| compound | space group | system | functional | remark | result |
|---|---|---|---|---|---|
| C8H6BrN3Pt2S4 | P-1 | - | ML-HSE06 hybrid DFT | - | estimated bandgap energy 2.00 eV |
| bilayer RbIO3 | - | - | ML-r2SCAN+rVV10 | this method failed a lab check | work of separation W_sep 0.461 J/m² |
| In0.4375Al0.5Ga0.0625Sb/InAs on In0.25Al0.75Sb(001) | - | - | ML-HSE06 with spin–orbit coupling | this method failed a lab check | Ev(In0.4375Al0.5Ga0.0625Sb) - Ev(InAs) 0.26 eV |
| Sn(100) on W5Si3(101) (W5Si3 structure) | - | - | ML-r2SCAN+rVV10 | this method failed a lab check | W_sep 2.25 J/m² |
| BaRh2Ga5(103) | Immm, #71 | - | ML-r2SCAN meta-GGA | - | adsorption energy of CH3 calculated with the r²SCAN functional 0.57 eV |
| K/c-BN(001) | - | - | ML-r2SCAN with HSE06 band edges | this method failed a lab check | Schottky barrier height for electrons 2.54 eV |
| Pd2AlGe | P2_1/m, #11 | - | ML-r2SCAN meta-GGA | - | G-modulus 50 GPa |
| non-crystalline Ba0.35Al0.28La0.19Hf0.18O0.994N0.28 | - | - | ML-r2SCAN+rVV10 | a learned potential made the glass | Young's modulus of elasticity 71 GPa |
| SrTeSe2 | Pm | interstitial H, in the growth that favours it most | ML-r2SCAN+rVV10 with HSE06 band edges | further charges may be stable | defect formation energy E^f for a mid-gap Fermi level 1.30 eV |
| InSnBi | I41md | - | ML-r2SCAN meta-GGA | - | free-carrier plasma frequency 1.00 eV |
| VCr(SeO3)2 | P3, #143 | - | ML-HSE06, on the structure from r2SCAN+U | - | clamped-ion dielectric permittivity ε(∞) 4.26 |
| ZrTi2N(201) | C2/m, #12 | - | ML-r2SCAN meta-GGA | - | surface energy per unit area 2.03 J/m² |